# A fitted model's guesses for materials that may not exist

crystal & space group & system & functional & remark & result \\
\hline
hexagonal Th3CuBiSe7 (thorium copper bismuth selenide) & P6_3 & - & ML-r2SCAN & - & bulk modulus B0 60 GPa \\
amorphous ZnO–WO3 (90 mol% ZnO, 10 mol% WO3) & - & - & ML-r2SCAN+rVV10 & a learned potential made the glass & E 83 GPa \\
Cs2PbSnBi2 & Pnma & (210) surface, from the bulk band edges & ML-r2SCAN & - & ionization potential 3.43 eV \\
tetragonal WPt4Cu3 intermetallic & I4/mmm & - & ML-r2SCAN & - & estimated band gap 0.00 eV \\
AlSb/InxAl1−xAs (x = 0.5625) heterojunction grown on InAs(110) & - & - & ML-HSE06+SOC & this method failed a lab check & conduction band lineup (second layer measured from the first layer) -0.93 eV \\
Ag2BaGeS4(110) [I-42m]/ZnO(0001)A [P6_3mc] heterojunction & - & - & ML-r2SCAN+rVV10 with HSE06 band edges & - & valence band lineup (film measured from the substrate) 1.95 eV \\
B5As3Se3 & Cm & - & ML-r2SCAN & - & ε∞ (r2SCAN) 8.4 \\
SmTiO3Br & C2/m & at 300 K & ML-r2SCAN & - & κ_lat without phonon-isotope scattering 2.57 W m-1 K-1 \\
monoclinic La3NO6 & C2 & - & ML-r2SCAN & - & bulk modulus B0 98 GPa \\
orthorhombic K5InSe4 (potassium indium selenide) & Pmn2_1 & - & ML-HSE06 & - & estimated band gap 2.72 eV \\
tetragonal DyPaO4 (dysprosium protactinium oxide) & I4_1/amd & - & ML-r2SCANh & without LO-TO splitting & maximum zone-center phonon frequency (no LO-TO splitting) 632 cm⁻¹ \\
amorphous Si0.68Ge0.32O0.8N0.8 & - & - & ML-r2SCAN & a learned potential made the glass & static k value 7.14 \\
monoclinic FrUO11N3 & C2/c & vacancy-mediated Fr self-diffusion, ion charge: 1, path: the easiest & ML-HSE06 on a learned potential's paths & - & activation barrier for hopping 1.08 eV \\
single-layer Bi2Te3 in contact with Co(10-10) & - & - & ML-r2SCAN+rVV10 & - & unrelaxed work of separation W_sep 2.18 J/m² \\
orthorhombic ScTiZnN (scandium titanium zinc nitride) & Cmcm & - & ML-r2SCAN & - & rigidity modulus 89 GPa \\
R-3m Bi3Se4(0001) on F-43m GaAs(110), fit 3 & - & - & ML-r2SCAN+rVV10 with HSE06 band edges & this method failed a lab check & Schottky barrier Φn 0.90 eV \\
Ni3Ag/amorphous ZrO2 interface, with 4.5 O/nm² at the interface & - & - & ML-r2SCAN & a learned potential made the glass & unrelaxed work of separation 2.40 J/m² \\
amorphous Ga0.48Mg0.27Y0.25O0.8N0.38 & - & - & ML-r2SCAN & a learned potential made the glass & estimated band gap including tail states 2.61 eV \\
V3Cu12Al & P-6m2 & - & ML-r2SCAN & - & plasma energy 2.68 eV \\
Ca3(AsO4)2 & C2/c & - & ML-r2SCAN & - & static dielectric constant 12.6 \\
rhombohedral Sc3Nb2C4 (scandium niobium carbide) & R-3m & - & ML-r2SCAN & - & αV/3 at 300 K 6.4 ×10⁻⁶ K⁻¹ \\
tetragonal K7TlIn2Sn2Sb14Ir14 & I4/mmm & (112) surface & ML-RPBE & - & RPBE-calculated nitrogen adsorption energy ΔE_N* 0.36 eV \\
tetragonal YFe2IrB2 (yttrium iron iridium boride) & P4/nmm & - & ML-r2SCAN & - & bulk resistivity at room temperature 43.9 μΩ·cm \\
monoclinic Zr4Ca2C3O3 & P2_1/m & neutral O-site vacancy, O-rich growth conditions & ML-r2SCAN & - & E_form 6.43 eV \\